Task: estimate the ML-r2SCAN+rVV10 with HSE06 band edges result for BaWO4(001) with a CuAu(101) overlayer.
Answer: Schottky barrier to the conduction band 2.45 eV

Task: estimate the ML-r2SCAN+rVV10 with HSE06 band edges result for YF3(010) with an Ag(111) overlayer.
Answer: Schottky barrier to the conduction band 3.78 eV

Q: What does ML-r2SCAN+rVV10 with HSE06 band edges give for V(110) on CaTiO3(001) (orthorhombic perovskite structure)?
A: The Schottky barrier to the conduction band is -0.03 eV.

Task: estimate the ML-r2SCAN+rVV10 with HSE06 band edges result for K-terminated KMgF3(001) with an Al3Sc(111) overlayer.
Answer: Schottky barrier to the conduction band 3.74 eV

Task: estimate the ML-r2SCAN+rVV10 with HSE06 band edges result for Pd(111) on Al2O3(0001) (corundum structure).
Answer: Schottky barrier to the conduction band 5.82 eV

Q: What does ML-r2SCAN+rVV10 with HSE06 band edges give for ZnWO4(010) with a W(110) overlayer?
A: The Schottky barrier to the conduction band is 0.36 eV.

Task: estimate the ML-r2SCAN+rVV10 with HSE06 band edges result for MgTiO3(0001) with an Au(001) overlayer.
Answer: Schottky barrier to the conduction band 3.06 eV

Q: What does ML-r2SCAN+rVV10 with HSE06 band edges give for ZnF2(110) with a Co(0001) overlayer?
A: The Schottky barrier to the conduction band is 1.70 eV.

Q: What does ML-r2SCAN+rVV10 with HSE06 band edges give for BaF2(111) with a Ta(110) overlayer?
A: The Schottky barrier to the conduction band is 2.36 eV.

Q: What does ML-r2SCAN+rVV10 with HSE06 band edges give for Pb(001) on CaF2(110) (fluorite structure)?
A: The Schottky barrier to the conduction band is 4.46 eV.

Task: estimate the ML-r2SCAN+rVV10 with HSE06 band edges result for Li2O(111) with an Al3Sc(111) overlayer.
Answer: Schottky barrier to the conduction band 4.61 eV

Q: What does ML-r2SCAN+rVV10 with HSE06 band edges give for corundum-type Ga2O3(11−20) with a Pt3Sn(111) overlayer?
A: The Schottky barrier to the conduction band is 1.04 eV.